Estimated by a model fitted to DFT

crystal, method, work of separation W_sep [J/m²]
tetragonal Nb3Si2(100) with a CsCl-type ErMg(111) overlayer, ML-r²SCAN+rVV10, 3.12